Surrogate-model predictions (not simulated directly):

Calculations on Mn3RuIr12 (space group P4/mmm) with ML-DFT (r2SCAN) yield a Drude plasma frequency of 5.0 eV.